Neural-network predictions for possibly hypothetical materials (not first-principles results)

compound & space group & functional & states at Fermi level [per eV per atom] \\
\hline
monoclinic Ni6Zn3Dy2Tb4 & C2/m & ML-r2SCAN meta-GGA & 0.64 \\